{"compound": "PbTiO₃/Ba₀.₅Sr₀.₅Hf₀.₂₅Ti₀.₇₅O₃ heterojunction on KNbO₃(001)", "method": "an ML model of a dielectric-dependent hybrid + spin-orbit coupling", "remark": "this method failed a lab check", "ΔE_v (PbTiO₃ relative to Ba₀.₅Sr₀.₅Hf₀.₂₅Ti₀.₇₅O₃) [eV]": 1.04}
{"compound": "SrSn₀.₂₅Zr₀.₇₅O₃/YScO₃ heterojunction on SrHf₀.₇₅Sn₀.₂₅O₃(001)", "method": "an ML model of a dielectric-dependent hybrid + spin-orbit coupling", "remark": "this method failed a lab check", "ΔE_v (SrZr₀.₇₅Sn₀.₂₅O₃ relative to YScO₃) [eV]": -0.73}
{"compound": "PbTiO3/La0.5Y0.5ScO3 on GdScO3(001)", "method": "an ML model of a dielectric-dependent hybrid + spin-orbit coupling", "remark": "this method failed a lab check", "ΔE_v (PbTiO₃ relative to La₀.₅Y₀.₅ScO₃) [eV]": 1.10}
{"compound": "LaScO₃/PbTi₀.₅Sn₀.₅O₃ heterojunction on LaGaO₃(001)", "method": "an ML model of a dielectric-dependent hybrid + spin-orbit coupling", "remark": "this method failed a lab check", "ΔE_v (LaScO₃ relative to PbSn₀.₅Ti₀.₅O₃) [eV]": -0.82}
{"compound": "LaSc₀.₇₅Al₀.₂₅O₃/Pb₀.₅Ba₀.₅ZrO₃ heterojunction on KTaO₃(001)", "method": "an ML model of a dielectric-dependent hybrid + spin-orbit coupling", "remark": "this method failed a lab check", "ΔE_v (LaAl₀.₂₅Sc₀.₇₅O₃ relative to Ba₀.₅Pb₀.₅ZrO₃) [eV]": -0.62}
{"compound": "β-In₀.₂₅Al₀.₇₅GaO₃/β-Ga₀.₅Al₁.₅O₃ heterojunction on β-Ga₂O₃(2̄01)", "method": "an ML model of a dielectric-dependent hybrid + spin-orbit coupling", "remark": "this method failed a lab check", "ΔE_v (β-Al₀.₇₅In₀.₂₅GaO₃ relative to β-Al₁.₅Ga₀.₅O₃) [eV]": 0.42}
{"compound": "β-AlGaO3/β-Al0.25In0.25Ga1.5O3 on β-Al0.75Ga1.25O3(001)", "method": "an ML model of a dielectric-dependent hybrid + spin-orbit coupling", "remark": "this method failed a lab check", "ΔE_v (β-AlGaO₃ relative to β-Al₀.₂₅In₀.₂₅Ga₁.₅O₃) [eV]": -0.18}
{"compound": "La0.5Bi0.5InO3/BiGa0.5Y0.5O3 on SrTiO3(001)", "method": "an ML model of a dielectric-dependent hybrid + spin-orbit coupling", "remark": "this method failed a lab check", "ΔE_v (La₀.₅Bi₀.₅InO₃ relative to BiGa₀.₅Y₀.₅O₃) [eV]": -0.08}
{"compound": "β-Al₀.₅In₀.₂₅Ga₁.₂₅O₃/β-AlGa₀.₅In₀.₅O₃ heterojunction on β-Ga₂O₃(010)", "method": "an ML model of a dielectric-dependent hybrid + spin-orbit coupling", "remark": "this method failed a lab check", "ΔE_v (β-Al₀.₅In₀.₂₅Ga₁.₂₅O₃ relative to β-AlIn₀.₅Ga₀.₅O₃) [eV]": 0.14}
{"compound": "KTaO₃/NaSbO₃ heterojunction on LaAl₀.₇₅Sc₀.₂₅O₃(001)", "method": "an ML model of a dielectric-dependent hybrid + spin-orbit coupling", "remark": "this method failed a lab check", "ΔE_v (KTaO₃ relative to NaSbO₃) [eV]": 0.65}
{"compound": "Ca₀.₅Sr₀.₅TiO₃/Ag₀.₅K₀.₅SbO₃ heterojunction on KTaO₃(001)", "method": "an ML model of a dielectric-dependent hybrid + spin-orbit coupling", "remark": "this method failed a lab check", "ΔE_v (Sr₀.₅Ca₀.₅TiO₃ relative to K₀.₅Ag₀.₅SbO₃) [eV]": -0.24}
{"compound": "PbTiO3/SrHf0.5Ti0.5O3 on LaScO3(001)", "method": "an ML model of a dielectric-dependent hybrid + spin-orbit coupling", "remark": "this method failed a lab check", "ΔE_v (PbTiO₃ relative to SrHf₀.₅Ti₀.₅O₃) [eV]": 1.26}
{"compound": "Ag₀.₅K₀.₅TaO₃/BaTiO₃ heterojunction on PbSnO₃(001)", "method": "an ML model of a dielectric-dependent hybrid + spin-orbit coupling", "remark": "this method failed a lab check", "ΔE_v (K₀.₅Ag₀.₅TaO₃ relative to BaTiO₃) [eV]": -0.10}
{"compound": "La₀.₅Y₀.₅Sc₀.₇₅Lu₀.₂₅O₃/AgSbO₃ heterojunction on BaZrO₃(001)", "method": "an ML model of a dielectric-dependent hybrid + spin-orbit coupling", "remark": "this method failed a lab check", "ΔE_v (La₀.₅Y₀.₅Sc₀.₇₅Lu₀.₂₅O₃ relative to AgSbO₃) [eV]": -0.47}
{"compound": "β-In₀.₅Al₁.₅O₃/β-Ga₁.₇₅In₀.₂₅O₃ heterojunction on β-Ga₂O₃(010)", "method": "an ML model of a dielectric-dependent hybrid + spin-orbit coupling", "remark": "this method failed a lab check", "ΔE_v (β-Al₁.₅In₀.₅O₃ relative to β-In₀.₂₅Ga₁.₇₅O₃) [eV]": -0.19}
{"compound": "β-Al₁.₂₅In₀.₅Ga₀.₂₅O₃/β-Ga₁.₅Al₀.₅O₃ heterojunction on β-Al₁.₅In₀.₅O₃(010)", "method": "an ML model of a dielectric-dependent hybrid + spin-orbit coupling", "remark": "this method failed a lab check", "ΔE_v (β-Al₁.₂₅In₀.₅Ga₀.₂₅O₃ relative to β-Al₀.₅Ga₁.₅O₃) [eV]": -0.23}